Machine-learning estimates, not calculations

compound & case & theory & remark & transition level above valence band (0/-1) [eV] \\
\hline
4H-SiC & Al–Cl complex (Al_{Si}–Cl_{C}) & ML-HSE & shallow levels aren't counted & 2.94 \\
Si-I & Cu–Si complex (Cu_{i}–Si_{i}) & ML-HSE & shallow levels aren't counted & 0.95 \\